Estimates from a network trained on simulations for real and hypothetical materials (not simulated directly)

ML-HSE06 + SOC gives the In0.0625Al0.4375Ga0.5N/In0.1875Al0.5625Ga0.25N heterojunction on GaN(0001) (remark: this method failed a lab check) a valence band lineup (In0.0625Al0.4375Ga0.5N measured from In0.1875Al0.5625Ga0.25N) of -0.07 eV.
ML-HSE06 + SOC gives the GaAs1−xSbx (x = 0.5)/In0.375Al0.3125Ga0.3125As heterojunction on InP(001) (remark: this method failed a lab check) a valence band lineup (GaAs0.5Sb0.5 measured from In0.375Al0.3125Ga0.3125As) of 0.51 eV.